formula; symmetry; case; method; remark; result
YAlSbO₆; P312; -; ML-r2SCAN+U; -; energy of formation -2.61 eV per atom
Zn3Cd6Cu2Hg9Te20; P-43m; interstitial H; an ML model of the study of a defect (r2SCAN+rVV10, against HSE06's band edges); further charges may be stable; defect's formation energy in mid-gap, under the growth that favours it 1.32 eV
PdCu2Te; I4/mmm; -; ML-r²SCAN; -; resistivity at 300 K 39.2 μΩ cm
PtGa₂; Fm3̄m; interchange of one Ga atom and one Pt atom, charge: 0; ML-r²SCAN; -; energy to exchange two nearby atoms 1.98 eV